These calculated values have been blurred a little, so none is exact.

Q: What is the approximate DFT (r2SCAN) segregation energy normalised per defect for a Σ5(210) grain boundary in Ir with Cl for its roomy atom? A: -2.5 eV.
We consider the C-doped Mo Σ7(123) grain boundary (structure II, C at interstitial position 1 and C replacing the tight-site Mo atom), for which the approximate DFT (r2SCAN) segregation energy normalised per defect is -1.82 eV.
Here the segregation energy normalised per defect for a Σ3(112) grain boundary in W with O in hole 1 is given by approximate r2SCAN (Ansatz, on a learned potential's structure, mesh ang: 32) as -1.5 eV.
In this work, the segregation energy normalised per defect for Mo Σ3(110) twist GB with O_i at site 1 at the approximate LDA (Quantum ESPRESSO, on a learned potential's structure, mesh ang: 40) level is about -1.07 eV.
Checked the approximate r2SCAN (Ansatz, on a learned potential's structure, coarse mesh) segregation energy normalised per defect for a Σ3(111) grain boundary in W, second form, with its tight atom taken out and got about -4.1 eV.
For the Cu Σ11(332) grain boundary with S substituted at the tight site, the approximate DFT (r2SCAN) segregation energy normalised per defect is about -0.68 eV.
For a (11-21) grain boundary in Ru with S in hole 1, we find the approximate DFT (r2SCAN) segregation energy normalised per defect to be about -1.06 eV.
Turning to a Σ19(116) grain boundary in Mo, second form, with S in hole 2, the approximate DFT (r2SCAN) segregation energy normalised per defect amounts to -2.2 eV.
[approximate DFT (r2SCAN)] The segregation energy normalised per defect for a Cu Σ3(111) grain boundary with O at interstitial site 1 (2-fold supercell) is -0.7 eV.
Here the segregation energy normalised per defect for a (101̄5) GB in Ru with S occupying interstitial site 3 and O substituting for Ru at the expanded site is given by approximate r2SCAN (VASP, on a learned potential's structure, coarse mesh, grain ang: 14, relaxed ang: 10) as about -1.75 eV.
In the approximate r2SCAN (Ansatz, on a learned potential's structure, mesh ang: 32) description of Cu Σ5(210) GB + C_i (site 2) + S_Cu (loose site), the segregation energy normalised per defect is -0.88 eV.
In this work, the segregation energy normalised per defect for the Rh Σ11(113) grain boundary with Si substituted at the tight site at the approximate DFT (r2SCAN) level is about -0.03 eV.
Our approximate r2SCAN (Ansatz, on a learned potential's structure, coarse mesh) estimate of the segregation energy normalised per defect for a Σ13(134) GB in Ir with C_i (site 3) + F_Ir (roomy site) + N_Ir (tight site) is about -1.08 eV.
For the segregation energy normalised per defect for the Mo Σ5(310) GB with S and O interstitials at sites 1 and 2, respectively, the approximate DFT (r2SCAN) value is -2.44 eV.
